Surrogate-model predictions

4H-SiC, P on Si's site next to Sn on C's site
functional: ML-predicted HSE06
binding energy (positive if they attract) (Fermi level at mid-gap): 0.54 eV